Bi(0001) on MgF2(100) (rutile structure) by ML-r²SCAN+rVV10 with HSE06 band edges -> electron barrier 2.29 eV